Estimated by a model fitted to DFT

When the cubic Ir(111)/rhombohedral CaCN₂(112̄0) interface is calculated with surrogate r2SCAN+rVV10 (remark: this method failed a lab check: work of separation), the ideal work of separation is 1.22 J m-2.

We ran surrogate r2SCAN+rVV10 on the cubic Ta₃Al₂C(100)/PbFCl-type BaHCl(001) interface (remark: this method failed a lab check: work of separation) and found that its ideal work of separation is 0.66 J m-2.

We ran surrogate r2SCAN+rVV10 on the tetragonal Pd₄Se(100)/rhombohedral Al₄C₃(0001) interface (remark: this method failed a lab check: work of separation) and found that its ideal work of separation is 2.3 J m-2.

When Pm-3m CsBr(110) on I-42m Cu2ZnGeSe4(101) is calculated with surrogate r2SCAN+rVV10, the ideal work of separation is 0.34 J m-2.

We ran surrogate r2SCAN+rVV10 on Fm-3m KI(100) on R-3m RbLuO2(10-14) and found that its ideal work of separation is 0.3 J m-2.

We ran surrogate r2SCAN+rVV10 on the tetragonal V₅Si₃(100)/tetragonal TaAs(001) interface and found that its ideal work of separation is 5.83 J m-2.

We ran surrogate r2SCAN+rVV10 on Cu(001) on top of Nb₂C(011̄2) (remark: this method has passed no lab check, and failed one on pairs that react) and found that its ideal work of separation is 3.17 J m-2.

We ran surrogate r2SCAN+rVV10 on P-4m2 Si3Ge(112) [diamond structure (110)] on R-3m KLaTe2(11-20) and found that its ideal work of separation is 0.87 J m-2.

When Pnma MoO3(100) on Cc Cu2GeSe3(010) is calculated with surrogate r2SCAN+rVV10, the ideal work of separation is 0.33 J m-2.

When the orthorhombic CaAg(010)/antifluorite Mg₂Si(111) interface is calculated with surrogate r2SCAN+rVV10 (remark: this method failed a lab check: work of separation), the ideal work of separation is 1.11 J m-2.

We ran surrogate r2SCAN+rVV10 on the double perovskite Ca₃WO₆(010)/perovskite CaSnO₃(001) interface and found that its ideal work of separation is 2.66 J m-2.

When the MAX-phase Ti₂GaN(0001)/trigonal Ta₂C(0001) interface is calculated with surrogate r2SCAN+rVV10, the ideal work of separation is 5.82 J m-2.

When the orthorhombic ScSi(001)/hexagonal Re(0001) interface is calculated with surrogate r2SCAN+rVV10, the ideal work of separation is 3.55 J m-2.

When the D0a TaNi₃(010)/cubic CdTe(110) interface is calculated with surrogate r2SCAN+rVV10 (remark: this method failed a lab check: work of separation), the ideal work of separation is 2.08 J m-2.

When Imma BaAg2(011) on I-42d CuInSe2(101) is calculated with surrogate r2SCAN+rVV10 (remark: this method failed a lab check: work of separation), the ideal work of separation is 1.23 J m-2.

We ran surrogate r2SCAN+rVV10 on the cubic MgSe₂(110)/monoclinic InTaO₄(110) interface and found that its ideal work of separation is 1.08 J m-2.